Approximate values from a learned model for real and hypothetical materials

ML-r2SCAN+rVV10 run on Ca₇Cd₄As₄Te₅ (R-3m), neutral V_Te defect, Te-rich finished: formation energy = 4.5 eV
ML-r2SCAN+rVV10 run on hexagonal PdTe (0001)/rhombohedral GeSb₂Te₄ (0001) interface (remark: this method failed a lab check) finished: ideal work of separation = 0.6 J/m2
ML-r2SCAN+rVV10 run on Cu(111) on HfSi2(101) (C49 structure) (remark: this method failed a lab check) finished: ideal work of separation = 3.0 J/m2
ML-hybrid DFT (HSE06) run on SbC₂N₂H₅F₆ (P2₁/c) finished: electronic contribution to the dielectric constant = 2.1
ML-r2SCAN+rVV10 with HSE06 band edges run on cubic TiN (100) deposited on cubic CuI (111)B, lattice match 3 (remark: this method failed a lab check) finished: barrier height Φ_Bn = 0.9 eV
ML-DFT (r2SCAN) run on Sc₇C₂Bi₃ (Cmmm) finished: predicted electronic band gap = 0.0 eV
ML-hybrid DFT (HSE06) run on Hf₃YSe₈ (C2/m) finished: predicted electronic band gap = 0.0 eV
ML-DFT (r2SCAN) run on amorphous Al₀.₆₂Ga₀.₃₈O₁.₁₅N₀.₂₄ (remark: a learned potential made the glass) finished: ΔE_f = -2.5 eV per atom
ML-DFT (r2SCAN) run on HgGa₂Se₂ (R-3m) finished: low-frequency dielectric constant = 10
ML-r2SCAN+rVV10 run on I-4 Cu2ZnGeTe4(100) on P63mc AlN(10-10) (remark: this method failed a lab check) finished: ideal work of separation = 0.9 J/m2
ML-DFT (r2SCAN) run on Cu₆₈La₃₂ glass (at.%) (remark: a learned potential made the glass; the modulus is about 15% above a fully relaxed glass's) finished: E-modulus = 45 GPa
ML-r2SCAN+rVV10 with HSE06 band edges run on Rh (111)–1L BiOI interface (remark: this method failed a lab check) finished: barrier height Φ_Bn = -0.4 eV